Machine-learned estimates follow: all values approximate what the named method would give, and none is a calculation or measurement. Some random noise has been added.

The ML-DFT-r2SCAN number for the separation energy per unit area (after relaxation, impurity kept on the side that minimizes the energy) of the Ru(0001)/C-terminated W2C(110) stack with Ti impurities at 7.5e14 cm⁻² between the layers (remark: not checked against measurements) is 3.75 J m-2.
The ML-DFT-r2SCAN functional places the bulk-to-interface segregation energy for ZrCr2 on Si(100) with Sn on the Si sublattice at the interface (remark: an idealized interface) at about -0.4 eV.
The ML-DFT-r2SCAN relaxed work of separation (cost per unit area of detaching the film, with the impurity on the more favourable face) for the Au(111)/Mo-terminated MoB2(0001) stack with H at a coverage of 3/4 ML between the layers (remark: not checked against measurements) is 2.0 J m-2.
We report the ML-DFT-r2SCAN interfacial segregation energy (energy at the preferred interface site, taking the semiconductor interior as zero) for the W_i defect where Ca meets SiGe(100) (remark: an idealized interface) as -1.3 eV.
In the case of Pt on Ga's site next to Zn on Ga's site in zinc-blende GaSb (F-43m), the E_bind (neutral defects, > 0 is attractive) from ML-DFT-HSE06 is 0.0 eV.
The ML-DFT-HSE06 functional places the Eb (positive if bound) for neutral pair from neutral constituents for a complex of an interstitial Au atom and an interstitial Cu atom (Au_i–Cu_i) in zinc-blende SiGe (F-43m, atomically ordered alloy) at 1.0 eV.
For the Mo interstitial held at the Ga2V cluster in Si (elemental silicon), the capture energy (drop in energy on adding one neutral interstitial to the neutral cluster) expected from ML-DFT-HSE06 is about 2.1 eV.
The ML-DFT-r2SCAN data give the relaxed interfacial work of separation for the Au(001)/Ru-terminated RuSi(111) interface with 3.4 atoms of O per square nanometre (remark: not checked against measurements) as 1.4 J m-2.
The predicted E_bind for neutral pair from neutral constituents (positive = bound) for a Zn interstitial defect next to a vanadium interstitial defect in diamond-cubic germanium, using ML-DFT-HSE06, is 0.9 eV.
Modelling the TiN(001)/PtSi(011) interface with H at a dose of 3.4e14 cm^-2 (remark: this method has passed no lab check, and failed one on pairs that react) with ML-r²SCAN+rVV10, one finds that the film-substrate work of separation (including relaxation, with the impurity remaining on the surface where it is more stable) is 1.4 J m-2.
In this work, the binding energy E_b for neutral defects (isolated defects minus complex) for Ni on Cu's site next to interstitial N in Cu2O (Pn-3m) at the ML-DFT-HSE06 level is 2.1 eV.
The value we adopt for the ML-DFT-r2SCAN relaxed adhesion energy (work per area to split the interface, minimized over which surface keeps the impurity) of the Pt(111)/CeO2(111) junction incorporating C at a dose of 5.6e14 cm^-2 (remark: not checked against measurements) is 1.14 J m-2.
Based on ML-DFT-r2SCAN, the dopant segregation energy for H at an interstitial site located at the Si(100)/a-AlO1.29N0.14 boundary (remark: an idealized interface; a learned potential made the glass) is estimated at -0.91 eV.
Next is the YPt3/Ge(110) heterointerface hosting Sc at an interstitial site (remark: an idealized interface), where ML-DFT-r2SCAN puts the interfacial segregation energy at -2.4 eV.
This section concerns the C-on-Si substitution at an interface site in the YSi/SiGe(110) stack (remark: an idealized interface), whose interface segregation energy (referenced to the dopant inside the semiconductor, negative if the best interface site attracts it) in ML-DFT-r2SCAN is 0.1 eV.
